Values estimated by a neural network for real and hypothetical materials (not first-principles results):

ML-r2SCAN run on Fr1 H8 La1 N4 (C2/c) finished: band gap E_g neglecting spin-orbit coupling (r2SCAN) = 2.80 eV
ML-r2SCAN run on CsLiTe (P4/nmm) finished: band gap E_g neglecting spin-orbit coupling (r2SCAN) = 2.75 eV
ML-r2SCAN run on Ag2 C2 Li6 N12 (C2/c) finished: band gap E_g neglecting spin-orbit coupling (r2SCAN) = 1.49 eV
ML-r2SCAN run on C5 N1 O3 S1 Tl3 (Pna2_1) finished: band gap E_g neglecting spin-orbit coupling (r2SCAN) = 2.38 eV
ML-r2SCAN run on Ba1 Be1 O8 Si2 Sr2 (P-3m1) finished: band gap E_g neglecting spin-orbit coupling (r2SCAN) = 5.81 eV
ML-r2SCAN run on Cs4 F8 Na3 Rb1 (R-3m) finished: band gap E_g neglecting spin-orbit coupling (r2SCAN) = 6.28 eV
ML-r2SCAN run on Ta3VFe4O16 (P63/m) finished: band gap E_g neglecting spin-orbit coupling (r2SCAN) = 1.86 eV
ML-r2SCAN run on CsK2InBr4 (P2/m) finished: band gap E_g neglecting spin-orbit coupling (r2SCAN) = 3.43 eV
ML-r2SCAN run on Cl2 O1 Ra2 (Ibam) finished: band gap E_g neglecting spin-orbit coupling (r2SCAN) = 3.50 eV
ML-r2SCAN run on Fr2 S2 Se1 V1 (C2/m) finished: band gap E_g neglecting spin-orbit coupling (r2SCAN) = 0.95 eV
ML-r2SCAN run on Cs2BeI2Br2 (P21/c) finished: band gap E_g neglecting spin-orbit coupling (r2SCAN) = 4.91 eV
ML-r2SCAN run on C9H13CuZn4S4 (C2/c) finished: band gap E_g neglecting spin-orbit coupling (r2SCAN) = 2.76 eV
ML-r2SCAN run on Bi1 Ca2 Na1 O4 (I-4m2) finished: band gap E_g neglecting spin-orbit coupling (r2SCAN) = 1.07 eV
ML-r2SCAN run on Ga1 Mo2 Se6 Y1 (R3) finished: band gap E_g neglecting spin-orbit coupling (r2SCAN) = 0.79 eV
ML-r2SCAN run on As2 Au1 F12 (P-1) finished: band gap E_g neglecting spin-orbit coupling (r2SCAN) = 1.67 eV
ML-r2SCAN run on Ga2 Hg1 Se4 (I-4) finished: band gap E_g neglecting spin-orbit coupling (r2SCAN) = 1.43 eV
ML-r2SCAN run on As3 Na1 O12 Zr2 (R-3) finished: band gap E_g neglecting spin-orbit coupling (r2SCAN) = 5.09 eV
ML-r2SCAN run on SmGaTeO6 (P-31c) (remark: 4f levels left out) finished: band gap E_g neglecting spin-orbit coupling (r2SCAN) = 4.17 eV
ML-r2SCAN run on SrIn2P2 (R-3m) finished: band gap E_g neglecting spin-orbit coupling (r2SCAN) = 0.73 eV
ML-r2SCAN run on KCd2IO6 (R3) finished: band gap E_g neglecting spin-orbit coupling (r2SCAN) = 1.92 eV
ML-r2SCAN run on Ge7H16C7S4N6 (Pc) finished: band gap E_g neglecting spin-orbit coupling (r2SCAN) = 2.98 eV
ML-r2SCAN run on F3 H6 N1 O1 Si8 (P-1) finished: band gap E_g neglecting spin-orbit coupling (r2SCAN) = 2.48 eV
ML-r2SCAN run on La6N3S4Cl (Pnma) finished: band gap E_g neglecting spin-orbit coupling (r2SCAN) = 1.58 eV
ML-r2SCAN run on Cr2 Sn1 Te1 (I-42d) finished: band gap E_g neglecting spin-orbit coupling (r2SCAN) = 0.32 eV
ML-r2SCAN run on Fe1 O10 Ta1 Ti3 (Imma) finished: band gap E_g neglecting spin-orbit coupling (r2SCAN) = 1.93 eV
ML-r2SCAN run on Cs2AuBr (P4/mmm) finished: band gap E_g neglecting spin-orbit coupling (r2SCAN) = 2.55 eV
ML-r2SCAN run on K2PtUO6 (C2/m) finished: band gap E_g neglecting spin-orbit coupling (r2SCAN) = 1.15 eV
ML-r2SCAN run on AgSn7H3N2O6 (Pnma) finished: band gap E_g neglecting spin-orbit coupling (r2SCAN) = 1.71 eV
ML-r2SCAN run on Ag2 As1 La1 S4 (I-42m) finished: band gap E_g neglecting spin-orbit coupling (r2SCAN) = 0.87 eV
ML-r2SCAN run on C14H14INO3 (P-1) finished: band gap E_g neglecting spin-orbit coupling (r2SCAN) = 2.82 eV
ML-r2SCAN run on LaMg2TaN4 (Pmn21) finished: band gap E_g neglecting spin-orbit coupling (r2SCAN) = 2.85 eV
ML-r2SCAN run on NaAg2AsO4 (I-42m) finished: band gap E_g neglecting spin-orbit coupling (r2SCAN) = 0.56 eV